Estimates for ideal, clean interfaces

YH2(111) (Fm-3m)/Ti3SiC2(0001) (P63/mmc) interface by ML-estimated r²SCAN+rVV10 -> separation work 2.34 J/m2
TaN(10-10) (P-6m2)/MnBi(10-10) (P63/mmc) interface by ML-estimated r²SCAN+rVV10 -> separation work 1 J/m2